Estimates for ideal, clean interfaces

| formula | method | remark | work of separation [J/m²] |
|---|---|---|---|
| Pm-3m PrMg(110) on P4/mbm Ta3B2(100) | ML-predicted r²SCAN+rVV10 | - | 3 |
| Fm-3m palladium (100)/Pnma calcium stannate (010) | ML-predicted r²SCAN+rVV10 | this method failed a lab check: work of separation | 1.9 |
| Fm-3m palladium (110)/P63/m Nb3Se4 (11-20) | ML-predicted r²SCAN+rVV10 | - | 1.8 |
| Pnma titanium monosilicide (001)/Pnma cesium sulfide (101) | ML-predicted r²SCAN+rVV10 | this method failed a lab check: work of separation | 0.9 |
| Cmcm Fe3Al2Si4(001) on P42/mmc PtS(100) | ML-predicted r²SCAN+rVV10 | this method failed a lab check: work of separation | 3.5 |
| Fm-3m BaSe(100) on R-3c AlF3(10-14) | ML-predicted r²SCAN+rVV10 | - | 0.5 |
| Pbam Ru5Si3 (110)/Fm-3m PtSn2 (110) | ML-predicted r²SCAN+rVV10 | - | 2.7 |
| P4/mmm NbIr (101)/P63mc molybdenum mononitride (10-11) | ML-predicted r²SCAN+rVV10 | - | 4.2 |
| P-3m1 Mg3Sb2(01-11) on I-42m Cu2CdSnTe4(001) | ML-predicted r²SCAN+rVV10 | - | 0.3 |
| F-43m gallium nitride (100)/I4/mmm Sr4P2O (110) | ML-predicted r²SCAN+rVV10 | - | 2.3 |
| I41/a CaZnF4(101) on C2/m HgCdO2(11-1) | ML-predicted r²SCAN+rVV10 | - | 0.8 |
| Fm-3m copper (110)/Pm-3m Pd3Sn (110) | ML-predicted r²SCAN+rVV10 | - | 3.2 |
| F-43m cadmium telluride (111)B/R-3m La2GeI2 (0001) | ML-predicted r²SCAN+rVV10 | - | 0.2 |
| R-3c nickel carbide (01-12)/C2/m tantalum diarsenide (20-1) | ML-predicted r²SCAN+rVV10 | - | 3.2 |
| P-6m2 niobium nitride (10-10)/C2/m titanium monoxide (20-1) | ML-predicted r²SCAN+rVV10 | - | 3.8 |
| Fd-3m NdPt2 (100)/F-43m zinc sulfide (100) | ML-predicted r²SCAN+rVV10 | this method failed a lab check: work of separation | 2.4 |
| P-3m1 silver subfluoride (01-11)/Fd-3m LuRh2 (110) | ML-predicted r²SCAN+rVV10 | - | 2.9 |
| P4/nmm PaAs2(001) on R-3m RbTmS2(10-11) | ML-predicted r²SCAN+rVV10 | this method failed a lab check: work of separation | 0.5 |
| Pm-3m PrCd (110)/P21/m hafnium triselenide (001) | ML-predicted r²SCAN+rVV10 | this method failed a lab check: work of separation | 2 |
| ruthenium aluminide (110) on a wolframite-structured indium tantalate (010) substrate | ML-predicted r²SCAN+rVV10 | this method failed a lab check: a work of adhesion's change between two substrates | 2 |
| R-3m KPrO2 (10-14)/R-3m RbSmO2 (10-14) | ML-predicted r²SCAN+rVV10 | - | 1.3 |
| I4/mcm pentatungsten trisilicide (101)/Pm-3m ScPd3 (111) | ML-predicted r²SCAN+rVV10 | - | 3.8 |
| Pm-3m LaPb3 (100)/Fd-3m TiW (100) [bcc (100)] | ML-predicted r²SCAN+rVV10 | - | 2.4 |
| P-3m1 MgO2H2 (0001)/Fm-3m germanium telluride (111) | ML-predicted r²SCAN+rVV10 | - | 0.2 |